Approximate values: calculated results with some random noise added.

For the unrelaxed work of separation of MoSe2 monolayer in contact with Sb (0001), approximate r2SCAN+rVV10 yields about 0.0 J/m².
According to approximate r2SCAN+rVV10 with HSE06 band edges, the conduction offset (film less substrate) for GeSb2Te4 (0001) on top of Tl2BeF4 (100) equals -2.73 eV.
The migration barrier (in all three dimensions) obtained with approximate HSE06 for Ga-vacancy-assisted migration of Ga-site Zn in gallium phosphide (GaP) (4- charge state) (remark: The guest and the vacancy have formal charges of one sign, so they may repel, and be kept together only by the definition) is 2.0 eV.
Modelling a substitutional Ge impurity adjacent to a substitutional P impurity in silicon (Si) with approximate r2SCAN, one finds that the lowest energy found relative to the nearest pair (charge +1, 3.85 Å apart) is -0.03 eV.
